Surrogate-model predictions for materials that may not exist (not first-principles results).

double-layer AcBr₂ by ML-r2SCAN+rVV10 (remark: this method failed a lab check) => work of separation W_sep 0.206 J m⁻²
amorphous Hf77Al23 oxynitride with 45% N by ML-r2SCAN+rVV10 (remark: a learned potential made the glass) => energy of formation from the elements -2.69 eV/atom
Th₃Pd₃Sb₄ (I4̄3d, No. 220) by ML-r2SCANh => formation energy from the elements -1.17 eV/atom
SrHfN₂ (R3̄m, No. 166), vanadium replacing hafnium by ML-r2SCAN with HSE06 band edges (remark: further charges may be stable) => ε(0/-) − Ev 1.09 eV
SnGeO4 (I41md), Si on Sn's site by ML-DD-RSH-CAM (remark: further charges may be stable) => ε(0/-) − Ev 4.65 eV
ordered Mg₀.₇₅Cd₀.₂₅Te (P4̄3m, No. 215), tellurium antisite on the cadmium site (Te_Cd) by ML-HSE06 (remark: further charges may be stable) => ε(+/0) − Ev 0.80 eV
R-3m Bi(0001) on I4/mcm CsN3(110) by ML-r2SCAN+rVV10 with HSE06 band edges (remark: this method failed a lab check) => n-type Schottky barrier height 3.93 eV
Pm-3m KMgF3(100) on P-4m2 AlInAs2(100) [zincblende (110)] by ML-r2SCAN+rVV10 (remark: this method failed a lab check) => W_sep 0.50 J m⁻²
PbWO4 (Cmmm), La on Pb's site by an ML model of the study of a defect (r2SCAN, against HSE06's band edges, with one trapped carrier's self-interaction removed) (remark: further charges may be stable) => defect formation enthalpy at mid-gap EF under the growth conditions most favourable to the defect -0.34 eV
Ge₃O₄ (P2₁/c, No. 14) by ML-r2SCAN+rVV10 => isotopically pure average lattice thermal conductivity at room temperature (r2SCAN, BTE) 12.4 W/m-K
La₃Ga₄Ca₂ (C2/m, No. 12) by ML-r2SCAN => bulk modulus 43.0 GPa
β-Al1.25In0.25Ga0.5O3/β-Al0.25Ga1.75O3 on β-Ga2O3(001) by an ML model of a dielectric-dependent hybrid+SOC (remark: this method failed a lab check) => hole barrier from β-Al₁.₂₅In₀.₂₅Ga₀.₅O₃ into β-Al₀.₂₅Ga₁.₇₅O₃ -0.22 eV
LiInZrS₃ (P2₁/m, No. 11) by ML-r2SCAN => estimated band gap 0.85 eV
LiAlS₂ (I4̄2d, No. 122), carbon replacing lithium (C_Li) by ML-r2SCAN with HSE06 band edges (remark: further charges may be stable) => ε(+/0) − Ev 2.44 eV
BaSrAg (Pbca, No. 61) by ML-r2SCAN => Drude plasma energy ħΩ_p 1.94 eV
1L WSSe (S side down)/HfSiS interface by ML-r2SCAN+rVV10 => unrelaxed work of separation W_sep 0.29 J m⁻²
Be₉Ga₄Te₁₁ (010) (Pm, No. 6) by ML-r2SCAN => surface formation energy 0.38 J m⁻²
Pt (P6/mmm, No. 191), dilute-limit Ga incorporation by ML-r2SCAN => enthalpy of solution from the pure element -1.80 eV
Ti(0001) on Nb2O5(110) (B-type pentoxide structure) by ML-r2SCAN+rVV10 (remark: this method failed a lab check) => W_sep 3.93 J m⁻²
Li4CePu3S8 (R-3m) by ML-HSE06 (remark: without LO-TO splitting) => highest-frequency Γ mode without LO–TO splitting 337 1/cm
tetragonal ZrO₂(101) deposited on RbDyO₂(101̄4), fit 2 by ML-r2SCAN+rVV10 (remark: this method failed a lab check) => W_sep 1.12 J m⁻²
Zn₂GeO₄ (I4̄2d, No. 122) by ML-r2SCAN, quasi-harmonic to first order => r²SCAN orientation-averaged coefficient of linear thermal expansion at room temperature 2.7 10⁻⁶/K
HfGeO₃ (011̄2) (R3̄, No. 148) by ML-r2SCAN+U => surface formation energy 0.56 J m⁻²
tetragonal MoO₂(100) deposited on ZrH₂(101) by ML-r2SCAN+rVV10 (remark: this method failed a lab check) => W_sep 2.22 J m⁻²
Mg₂Zr₃CuO₉ (P1̄, No. 2) by ML-r2SCAN => estimated band gap 1.29 eV
CuHgZn₂Se₄ (I4̄, No. 82) by ML-DD-RSH-CAM with spin-orbit coupling => estimated band gap 0.78 eV
δ-NbN(100) on a BaSiO₃(001) substrate by ML-r2SCAN+rVV10 with HSE06 band edges (remark: this method failed a lab check) => n-type Schottky barrier height 1.12 eV
Ca₂Ta₁₃SiC₇ (P4̄2m, No. 111) by ML-r2SCAN => formation energy from the elements -0.50 eV/atom
Ru(0001) on PbO(001) (litharge structure) by ML-r2SCAN+rVV10 (remark: this method failed a lab check) => W_sep 1.10 J m⁻²
Y₄RuCu (C2/c, No. 15) by ML-r2SCAN => Drude plasma energy ħΩ_p 2.08 eV
amorphous W71Ta29 oxide by ML-r2SCAN+rVV10 (remark: a learned potential made the glass) => energy of formation from the elements -2.42 eV/atom
Cs2AcUTe4 (P2/m) by ML-r2SCAN+rVV10 => electron effective mass m* 0.49 m_0